A fitted model's guesses for materials that may not exist (not simulated directly):

- InAl₄Sb₅ (Imm2), Si_Al center: ML-DD-RSH-CAM (remark: further charges may be stable) transition level below conduction band (+1/0) 0.21 eV
- BaMg₂Sb₂ (P-3m1), Sc_Ba center: ML-DFT-HSE06 (remark: further charges may be stable) transition level below conduction band (+1/0) 0.24 eV